In addition, the ML-estimated band gap of BiLiOS is 1.49 eV.

In addition, the ML-estimated band gap of Cs2Se is 3.28 eV.

In addition, the ML-estimated volume modulus of Sc3Gd3WO11 is 163 GPa.

In addition, the ML-estimated θ_D of KNd(PS3)2 is 234 K.

In addition, the ML-estimated band gap of Tl2InBiSe4 is 1.59 eV.

In addition, the ML-estimated band gap of Li0.94Ag0.06BiS2 is 1.12 eV.

In addition, the ML-estimated zero-frequency dielectric constant of Gd2Ni2O4S is 16.1.

In addition, the ML-estimated thermal conductivity of LiScTe2 is 1.72 W/(m K).

In addition, the ML-estimated modulus of rigidity of cubic Ba3Bi (space group Pm-3n) is 12.7 gigapascals.

In addition, the ML-estimated heat of formation of YIn2 is -0.56 eV/atom.

In addition, the ML-estimated highest phonon frequency of Nd7O12 is 490 cm⁻¹.

In addition, the ML-estimated band gap of ordered SiZn0.5Hg0.5As2 is 1.23 eV.

In addition, the ML-estimated θ_D of Al1.25Co0.75O3 is 593 K.

In addition, the ML-estimated band gap of SnBi3Sb0.95V0.05Te7 is 0.23 eV.

In addition, the ML-estimated refractive index of BaGd2O4 is 2.03.

In addition, the ML-estimated band gap of Ag0.97Cu0.03CdAsS3 is 1.99 eV.